Li2Sn(OH)6 (#162) | ML-DFT (r2SCAN) | shear modulus of elasticity: 24.5 GPa
V2(SO4)3 (#148) | ML-r²SCAN+U | shear modulus of elasticity: 41.2 GPa
Mg2Mn3Cr3C2 (#16) | ML-r²SCAN+rVV10 | shear modulus of elasticity: 74 GPa
Tl2OsO2Cl4 (#139) | ML-r²SCAN+rVV10 | shear modulus of elasticity: 14.1 GPa